Predictions of a model fitted to DFT for possibly hypothetical materials:

compound	symmetry	case	functional	remark	result
Ni(111) deposited on YAlO₃(001)	-	-	ML-r²SCAN+rVV10 with HSE06 band edges	-	n-type SBH 3.5 eV
a-Ge–As–Te–Se (26 at.% Ge, 17 at.% As, 35 at.% Te and 22 at.% Se)	-	-	ML-r²SCAN+rVV10	a learned potential made the glass	Young modulus 21 GPa
Rh₄MgY₂As₃	P-4m2	-	ML-r2SCAN meta-GGA	-	bulk modulus B0 141 GPa
β-Al₁.₅In₀.₅O₃/β-AlIn₀.₂₅Ga₀.₇₅O₃ interface on a (001) β-Al₁.₅In₀.₅O₃ substrate	-	-	an ML model of a dielectric-dependent hybrid + SOC	this method failed a lab check	conduction band offset of β-AlIn₀.₂₅Ga₀.₇₅O₃ with respect to β-Al₁.₅In₀.₅O₃ -0.3 eV
Fm-3m PbTe(100) on I4/mmm Ba4As2O(001)	-	-	ML-r²SCAN+rVV10	this method failed a lab check	ideal work of separation (W_sep) 0.7 J m⁻²
fcc Rh(100) deposited on cubic InSb(110)	-	-	ML-r²SCAN+rVV10 with HSE06 band edges	this method failed a lab check	n-type SBH -0.2 eV
TiFeLaCaO₆	Pc	-	ML-r²SCAN+U, with HSE06's ε∞	-	total (electronic + ionic) dielectric constant 48
HfCu₂Na₂Te₄	P4₂/mcm	-	ML-DD-r²SCANH with spin-orbit coupling	-	predicted bandgap 2.1 eV
BaHf₀.₇₅Ti₀.₂₅O₃/PbTiO₃ interface on a (001) KTa₀.₅Nb₀.₅O₃ substrate	-	-	an ML model of a dielectric-dependent hybrid + SOC	this method failed a lab check	valence band offset of BaHf₀.₇₅Ti₀.₂₅O₃ with respect to PbTiO₃ -1.3 eV
(11-20) InMnAsTe surface	R3m	-	ML-r²SCAN+rVV10	-	ionisation energy 5.2 eV
a-Ge–Sb–Te–Se (13 at.% Ge, 27 at.% Sb, 29 at.% Te and 31 at.% Se)	-	-	ML-r²SCAN+D3	a learned potential made the glass	E_form -0.1 eV atom⁻¹
a-Ge–As–Se–S (20 at.% Ge, 4 at.% As, 11 at.% Se and 65 at.% S)	-	-	ML-r²SCAN+D3	a learned potential made the glass	E_form -0.1 eV atom⁻¹
Ta₀.₉La₀.₁O₂.₄/1L-WSe₂ interface	-	-	ML-r²SCAN with hybrid band edges	a learned potential made the glass; this method failed a lab check	CBO (Ta₀.₉La₀.₁O₂.₄ minus WSe₂) 0.4 eV
(100) Ni₂GeO₄ surface	Pnma	-	ML-r2SCAN meta-GGA	-	ionisation energy 5.3 eV
Ge₉H₁₂N₄O	P2₁	-	ML-r²SCAN+rVV10	-	effective hole mass 1.8 mₑ
Cu(001) deposited on BeO(10−10)	-	-	ML-r²SCAN+rVV10 with HSE06 band edges	-	n-type SBH 5.2 eV
BiAl₀.₇₅Ga₀.₂₅O₃/PbTiO₃ interface on a (001) La₀.₅Y₀.₅Ga₀.₂₅Sc₀.₇₅O₃ substrate	-	-	an ML model of a dielectric-dependent hybrid + SOC	this method failed a lab check	valence band offset of BiAl₀.₇₅Ga₀.₂₅O₃ with respect to PbTiO₃ -0.5 eV
Sn(100)/1L-MoSSe (Se side down)	-	-	ML-r²SCAN+rVV10	-	work per unit area to rigidly separate the interface 0.4 J m⁻²
LiSn2Po3	Immm	(010) surface	ML-r²SCAN+rVV10	-	surface energy σ 0.3 J m⁻²
(10-2) TaCrLa₂N₅ surface	P2₁	-	ML-r2SCAN meta-GGA	-	ionisation energy 3.1 eV
Be₅PoTe₄	R3m	tellurium-site vacancy (VTe)	ML-HSE06 hybrid DFT	further charges may be stable	(+/0) thermodynamic transition level above the valence band edge 0.9 eV
Ga₈PdO₈	P4₂/m	at a temperature of 300 K	ML-r2SCAN meta-GGA	-	isotopically pure lattice thermal conductivity 21 W/(m·K)
Ru₄ScB₄	P6mm	-	ML-r2SCAN meta-GGA	-	bulk modulus B0 270 GPa
a-Ga–As–S (27 at.% Ga, 36 at.% As and 37 at.% S)	-	-	ML-r2SCAN meta-GGA	a learned potential made the glass	static dielectric constant 13